## Cs3Gd(PO4)2 in P21
ML-r2SCAN+U results
predicted band-gap energy: 4.9 eV